orthorhombic Ga4LaSr2Si4 (space group Immm, no. 71) was studied in ML-r2SCAN, where its shear modulus G equals 41 GPa. Within ML-r2SCAN+D3, a-Ge0.33Se0.67 (remark: a learned potential made the glass) is found to have an estimated energy gap excluding band tails of 1.7 eV. a HfNi2Si2/Si(111) Schottky contact was studied in ML-r2SCAN, where its specific interface energy γi equals 1.1 J/m². Within ML-r2SCANh, rhombohedral AlCdSbTe (space group R3m, no. 160) is found to have an estimated energy gap of 2.0 eV. a-Al0.46Y0.28Si0.26O1.63 was studied in an ML model of a learned potential, where its mass per unit volume equals 3.5 g cm⁻³. hexagonal In6Ca2RaO12 (space group P-6, no. 174) was studied in ML-r2SCAN, where its hole effective mass mh* equals 6 m_0. Within an ML model of a learned potential, amorphous Al45Si34Ta21 oxide is found to have a mass per unit volume of 3.7 g cm⁻³. Within ML-r2SCAN+rVV10, a-Ca0.46Ga0.31Zr0.23O1.385 (remark: a learned potential made the glass) is found to have a density (d) of 4.2 g cm⁻³. CeCuLa (space group Pnma) was studied in ML-r2SCAN, where its enthalpy of formation equals -0.1 eV atom⁻¹. S vacancy in K2Mg3Be2S6 (space group P-1) was studied in ML-HSE06 (remark: further charges may be stable), where its (0/-) defect level above the top of the valence band equals 4.2 eV. R3m BaTiO3(11-20) on I-42d MgGeAs2(001) was studied in ML-r2SCAN+rVV10 (remark: this method failed a lab check), where its interfacial work of separation equals 1.1 J/m². cubic Cr4ZnCoS8 (space group F-43m, no. 216) (at a temperature of 300 K) was studied in ML-r2SCAN, where its monoisotopic lattice thermal conductivity equals 20 W/m-K.